# Learned estimates of DFT results

ML-r2SCAN+rVV10 with HSE06 band edges run on Au(111) on CaZrO3(001) (orthorhombic perovskite structure) finished: n-type barrier height = 2.66 eV
ML-r2SCAN+rVV10 with HSE06 band edges run on CuZn(110) on Li2O(111) (antifluorite structure) finished: n-type barrier height = 5.25 eV
ML-r2SCAN+rVV10 with HSE06 band edges run on interface between Ru (0001) and TeO2 (100) (paratellurite type) finished: n-type barrier height = 2.05 eV
ML-r2SCAN+rVV10 with HSE06 band edges run on interface between Ir (001) and GaN (11−20) (wurtzite type) finished: n-type barrier height = 1.52 eV
ML-r2SCAN+rVV10 with HSE06 band edges run on interface between Re (0001) and Ca-terminated CaSnO3 (010) (orthorhombic perovskite type) finished: n-type barrier height = 0.36 eV
ML-r2SCAN+rVV10 with HSE06 band edges run on Y(0001) on BaO-ended BaZrO3(001) (cubic perovskite structure) finished: n-type barrier height = 0.34 eV
ML-r2SCAN+rVV10 with HSE06 band edges run on Cu(111) on LiNbO3(11−20) (lithium niobate structure) finished: n-type barrier height = 0.84 eV
ML-r2SCAN+rVV10 with HSE06 band edges run on Al3Sc(111) on La-ended La2SiO5(010) (X1 oxyorthosilicate structure) finished: n-type barrier height = 1.82 eV
ML-r2SCAN+rVV10 with HSE06 band edges run on Mg(0001) on C(111) (diamond structure) finished: n-type barrier height = 3.83 eV
ML-r2SCAN+rVV10 with HSE06 band edges run on interface between Zr (0001) and LaGaO3 (120) (orthorhombic perovskite type) finished: n-type barrier height = 1.58 eV
ML-r2SCAN+rVV10 with HSE06 band edges run on interface between CuPd (110) and NaF (110) (rock salt type) finished: n-type barrier height = 3.93 eV
ML-r2SCAN+rVV10 with HSE06 band edges run on interface between Ir (111) and Ga2O3 (11−20) (corundum structure) finished: n-type barrier height = 1.27 eV
ML-r2SCAN+rVV10 with HSE06 band edges run on Sn(100) on Si-ended La2SiO5(010) (X1 oxyorthosilicate structure) finished: n-type barrier height = 2.24 eV
ML-r2SCAN+rVV10 with HSE06 band edges run on interface between Ag (001) and Ti-terminated CaTiO3 (010) (orthorhombic perovskite type) finished: n-type barrier height = 0.34 eV
ML-r2SCAN+rVV10 with HSE06 band edges run on interface between Os (0001) and BaWO4 (101) (scheelite type) finished: n-type barrier height = 2.52 eV
ML-r2SCAN+rVV10 with HSE06 band edges run on interface between CuAu (101) and Ca-terminated CaZrO3 (010) (orthorhombic perovskite type) finished: n-type barrier height = 2.45 eV
ML-r2SCAN+rVV10 with HSE06 band edges run on Cu(111) on YPO4(100) (zircon structure) finished: n-type barrier height = 3.64 eV
ML-r2SCAN+rVV10 with HSE06 band edges run on interface between Cu (001) and ScPO4 (100) (zircon type) finished: n-type barrier height = 1.96 eV
ML-r2SCAN+rVV10 with HSE06 band edges run on Ir(111) on LiCl(110) (rock salt structure) finished: n-type barrier height = 4.38 eV
ML-r2SCAN+rVV10 with HSE06 band edges run on interface between Bi (0001) and MgF2 (100) (rutile type) finished: n-type barrier height = 2.29 eV
ML-r2SCAN+rVV10 with HSE06 band edges run on interface between W (110) and Mg-terminated KMgF3 (001) (cubic perovskite type) finished: n-type barrier height = 4.29 eV
ML-r2SCAN+rVV10 with HSE06 band edges run on W(110) on LiTaO3(10−10) (lithium niobate structure) finished: n-type barrier height = 1.03 eV
ML-r2SCAN+rVV10 with HSE06 band edges run on interface between CoAl (110) and BaO-terminated BaSnO3 (001) (cubic perovskite type) finished: n-type barrier height = -0.40 eV
ML-r2SCAN+rVV10 with HSE06 band edges run on interface between Os (0001) and YTaO4 (−111) (M′-fergusonite type) finished: n-type barrier height = 2.14 eV
ML-r2SCAN+rVV10 with HSE06 band edges run on Ce(001) on Ca-ended CaTiO3(010) (orthorhombic perovskite structure) finished: n-type barrier height = 0.17 eV
ML-r2SCAN+rVV10 with HSE06 band edges run on interface between Nb (110) and ZnWO4 (010) (wolframite type) finished: n-type barrier height = 0.42 eV
ML-r2SCAN+rVV10 with HSE06 band edges run on interface between RuAl (110) and SiO2 (101) (α-cristobalite structure) finished: n-type barrier height = 3.71 eV
ML-r2SCAN+rVV10 with HSE06 band edges run on interface between K (110) and V2O5 (001) (shcherbinaite type) finished: n-type barrier height = 0.35 eV
ML-r2SCAN+rVV10 with HSE06 band edges run on interface between Zr (0001) and SiC (110) (zinc blende structure) finished: n-type barrier height = 0.59 eV
ML-r2SCAN+rVV10 with HSE06 band edges run on Ta(110) on Ta2O5(100) (B-type pentoxide structure) finished: n-type barrier height = 0.91 eV
ML-r2SCAN+rVV10 with HSE06 band edges run on interface between Ti (0001) and TiO2 (100) (rutile structure) finished: n-type barrier height = 0.32 eV